All results below come from a machine-learned surrogate that estimates what the named method would give; none is a calculation or measurement. Some random noise has been added.

Density functional theory with estimated HSE06 puts the pairing energy (isolated neutral defects minus neutral pair, positive if bound) for La on the Al sublattice and an extra Zn atom between lattice sites side by side in zinc-blende AlAs at 1.18 eV.
The pair binding energy that estimated HSE06 assigns to the nearest-neighbour pair of the Bi_Sb substitutional defect and a single vanadium interstitial in zinc-blende GaSb (remark: all defects neutral) is about 0.5 eV.
For reference, the estimated HSE06 pair stabilization energy (energy saved by combining two neutral defects into a neutral complex) for the first-neighbour pair formed by the Sb-on-In substitution and Se occupying one As site in In0.5Ga0.5As, with In and Ga in alternate (001) planes (the real alloy is mostly random) is about 0.20 eV.
Estimated HSE06 neutral complex binding energy for HfO2 (P21/c) with an extra Nb atom between lattice sites sitting right next to one Sc atom in an interstitial position: -0.2 eV.
At the estimated HSE06 level, the binding energy (energy released when two neutral defects form a neutral pair) for a single H atom replacing P as a nearest neighbour of an interstitial Ni atom in zinc-blende GaP is about 2.6 eV.
Applied to a vacant Ge site immediately neighbouring substitutional Ba on the Ge site in quartz-type GeO2, estimated HSE06 gives the pair binding energy (neutral charge states, negative if unbound) as about 3.6 eV.
The estimated HSE06 data give the binding energy (separated minus paired, all defects neutral) for one Mn atom in place of a host Ge atom next to an interstitial Zr atom in rutile GeO2 as 4.03 eV.
